A fitted model's guesses for real and hypothetical materials (not calculations)

Within ML-HSE06, an Er$_{S}$ center in sodium scandium plutonium sulfide Na$_{3}$Sc$_{3}$PuS$_{8}$ (C2/m) (remark: further charges may be stable; 4f levels left out) is found to have a transition level above valence band (+1/0) of 1.74 eV. A Zr$_{Lu}$ center in thallium lutetium telluride TlLuTe$_{2}$ (R$\bar{3}$m) was studied in ML-DD-RSH-CAM (remark: further charges may be stable), where its transition level above valence band (+1/0) equals 0.25 eV. A Se$_{N}$ center in hafnium(IV) nitride (I$\bar{4}$3d) was studied in ML-DD-RSH-CAM (remark: further charges may be stable), where its transition level above valence band (+1/0) equals 2.02 eV. A V$_{O}$ center in Au$_{2}$(SnO$_{3}$)$_{3}$ (I2$_{1}$3) was studied in ML-DD-RSH-CAM (remark: further charges may be stable), where its transition level above valence band (+1/0) equals 2.75 eV. A N$_{O}$ center in lanthanum rhodate (Pnma) was studied in ML-r2SCAN with HSE06 band edges (remark: further charges may be stable), where its transition level above valence band (+1/0) equals 0.57 eV. A Cl$_{O}$ center in calcium magnesium oxide Ca$_{2}$MgO$_{3}$ (P$\bar{3}$m1) was studied in ML-r2SCAN with HSE06 band edges (remark: further charges may be stable), where its transition level above valence band (+1/0) equals 5.66 eV. A Sb$_{Sn}$ center in magnesium zinc tin arsenide MgZnSn$_{2}$As$_{4}$ (I$\bar{4}$) was studied in ML-HSE06 (remark: further charges may be stable), where its transition level above valence band (+1/0) equals 0.99 eV. A W$_{i}$ center in lead tungsten nitride Pb$_{3}$WN$_{4}$ (I$\bar{4}$3m) was studied in ML-r2SCAN with HSE06 band edges (remark: further charges may be stable), where its transition level above valence band (+1/0) equals 1.71 eV.